## La0.5Bi0.5Sc0.5In0.5O3/BiYO3 on NaNbO3(001)
an ML model of a dielectric-dependent hybrid with spin–orbit coupling results
remark: this method failed a lab check
VBO (La0.5Bi0.5Sc0.5In0.5O3 − BiYO3): -0.36 eV

## β-Al1.25In0.5Ga0.25O3/β-(Al0.25Ga0.75)2O3 interface, (−201) orientation, at the in-plane lattice constant of β-Al0.75In0.5Ga0.75O3
an ML model of a dielectric-dependent hybrid with spin–orbit coupling results
remark: this method failed a lab check
VBO (β-Al1.25In0.5Ga0.25O3 − β-Al0.5Ga1.5O3): -0.01 eV

## potassium niobate/NaNb0.75Sb0.25O3 interface, (001) orientation, at the in-plane lattice constant of SrTiO3
an ML model of a dielectric-dependent hybrid with spin–orbit coupling results
remark: this method failed a lab check
VBO (KNbO3 − NaNb0.75Sb0.25O3): 0.27 eV

## Ba0.5Sr0.5TiO3/Ca0.5Pb0.5Sn0.75Ge0.25O3 on PrScO3(001)
an ML model of a dielectric-dependent hybrid with spin–orbit coupling results
remark: this method failed a lab check
VBO (Ba0.5Sr0.5TiO3 − Ca0.5Pb0.5Sn0.75Ge0.25O3): -0.35 eV